As3RuSb8 in P2/m, monoclinic by ML-r2SCAN meta-GGA → Drude plasma energy ħΩ_p 2.98 eV
Ca2Mg6Zn34InAu2 in Pmma, orthorhombic by ML-r2SCAN meta-GGA → Drude plasma energy ħΩ_p 4.60 eV
Y2Ni3Ge5W in I4/mmm, tetragonal by ML-r2SCAN meta-GGA → Drude plasma energy ħΩ_p 3.11 eV
Y8AsP3Se4 in R-3m by ML-r2SCAN meta-GGA → Drude plasma energy ħΩ_p 4.35 eV
Zn2Rh3Pt3 in P-6m2 by ML-r2SCAN meta-GGA → Drude plasma energy ħΩ_p 4.69 eV
PdTi3Mo2 in P4/mmm, tetragonal by ML-r2SCAN meta-GGA → Drude plasma energy ħΩ_p 4.74 eV
Ca2Rh5B4 in Fmmm by ML-r2SCAN meta-GGA → Drude plasma energy ħΩ_p 3.41 eV
MgZr3PtN3 in P21/c by ML-r2SCAN meta-GGA → Drude plasma energy ħΩ_p 3.22 eV